# A fitted model's guesses for known or invented materials (not simulated directly)

## non-crystalline Hf-La-O-N (cation ratio Hf:La = 79:21, N/(N+O) = 0.17)
ML-DFT (r2SCAN) results
remark: a learned potential made the glass
static dielectric constant: 22.2

## amorphous Sn64C36 oxide
ML-DFT (r2SCAN) results
remark: a learned potential made the glass
static dielectric constant: 11.5

## non-crystalline Si-Sr-B-O-N (cation ratio Si:Sr:B = 68:22:10, N/(N+O) = 0.59)
ML-DFT (r2SCAN) results
remark: a learned potential made the glass
static dielectric constant: 8.8

## non-crystalline Al–Se (28 at.% Al and 72 at.% Se)
ML-DFT (r2SCAN) results
remark: a learned potential made the glass
static dielectric constant: 8.9

## non-crystalline zinc indium silicon oxide (In/(Zn+In+Si) = 0.13, Si/(Zn+In+Si) = 0.05)
ML-DFT (r2SCAN) results
remark: a learned potential made the glass
static dielectric constant: 12.4

## amorphous In27Se73
ML-DFT (r2SCAN) results
remark: a learned potential made the glass
static dielectric constant: 17.1

## non-crystalline LaGaSnInO$_x$ (La:Ga:Sn:In = 44:24:19:13)
ML-DFT (r2SCAN) results
remark: a learned potential made the glass
static dielectric constant: 18.4

## amorphous Si58Mg34Ta8 oxide
ML-DFT (r2SCAN) results
remark: a learned potential made the glass
static dielectric constant: 6.67

## non-crystalline SiN (atomic ratio Si:N = 62:38, 2.982 g/cc)
ML-DFT (r2SCAN) results
remark: a learned potential made the glass
static dielectric constant: 13.9

## amorphous Ba51Ni49 oxide
ML-DFT (r2SCAN) results
remark: a learned potential made the glass
static dielectric constant: 14.3

## non-crystalline As–Sb–Se (24 at.% As, 27 at.% Sb and 49 at.% Se)
ML-DFT (r2SCAN) results
remark: a learned potential made the glass
static dielectric constant: 20.7

## non-crystalline Sr-Si-O-N (cation ratio Sr:Si = 51:49, N/(N+O) = 0.17)
ML-DFT (r2SCAN) results
remark: a learned potential made the glass
static dielectric constant: 10.4